Surrogate-model predictions

crystal & space group & system & functional & result \\
\hline
theta-Al2O3 & - & Se at a site normally held by O as a nearest neighbour of Se at a site normally held by O & ML-HSE06 & charge-conserving binding energy for Se_O(+1) + Se_O(+2) → Se_O–Se_O(+3) 0.6 eV \\
4H-SiC & - & Li_i interstitial beside potassium on the carbon site & ML-estimated HSE06 & neutral complex dissociation energy 3.32 eV \\
bixbyite Y2O3 & - & single W atom replacing Y adjacent to F at a site normally held by O & ML-estimated HSE06 & binding energy of the -3 complex 0.7 eV \\
HfZrO4 & Pc & Ca on Zr's site next to La on Zr's site, an ordered alloy & ML-estimated HSE06 & pair binding energy (Ca_Zr(0) + La_Zr(+2) → Ca_Zr–La_Zr(+2)) 0.65 eV \\